Rough figures, taken from calculations and perturbed at random

{"formula": "BN", "sg": "F-43m", "case": "interstitial Si atoms, q = +2, zinc-blende", "xc": "approximate HSE06", "migration enthalpy (in all three dimensions) [eV]": 4.56}
{"formula": "Al2O3", "sg": "C2/m", "case": "Mn_int in charge state +2, θ-phase, unpaired electrons: 5", "xc": "approximate r2SCAN", "activation energy for migration (along [0 1 0]) [eV]": 1.4}
{"formula": "orthorhombic YF3", "case": "O_F–V_F pair in the 0 charge state", "xc": "approximate r2SCAN", "diffusion barrier (in all three dimensions) [eV]": 0.98}
{"formula": "ZrSiO4", "sg": "I41/amd", "case": "migration of interstitial La, zircon-type, charge +3", "xc": "approximate HSE06", "remark": "In r2SCAN a form with the displaced host atom further from the guest, or the host further rearranged, lies up to 0.2 eV below the lowest compact form", "activation energy for migration (along [0 0 1]) [eV]": 1.73}
{"formula": "ZnO", "sg": "P63mc", "case": "Li migration by the interstitial mechanism, wurtzite, charge +1", "xc": "approximate HSE06", "long-range migration barrier (along [0 0 1]) [eV]": 0.96}
{"formula": "SiC", "sg": "F-43m", "case": "germanium hopping via vacancies, 3C, on Si's site, paired with a vacancy of Si, charge -1, unpaired electrons: 3", "xc": "approximate HSE06", "remark": "If the spin changes on the way, to 1 unpaired electrons, the barrier in r2SCAN could be as low as 3.52 eV; If the spin changes on the way, to 1 unpaired electrons, the barrier in HSE06 could be as low as 3.47 eV", "migration barrier (in all three dimensions) [eV]": 3.26}
{"formula": "La2O3", "sg": "P-3m1", "case": "diffusing C interstitials carrying total charge -2, hexagonal", "xc": "approximate r2SCAN", "hopping barrier for long-range diffusion (within the (0 0 1) plane) [eV]": 1.76}
{"formula": "HfZrO4", "sg": "Pc", "case": "mobile interstitial K [+1], ordered ferroelectric", "xc": "approximate HSE06", "long-range migration barrier (along [0 0 1]) [eV]": 2.19}